Properties predicted by machine learning for possibly hypothetical materials (not first-principles results):

Fe2Co9Ga in P4/mmm by ML-r²SCAN => bulk-to-shear modulus ratio 2.5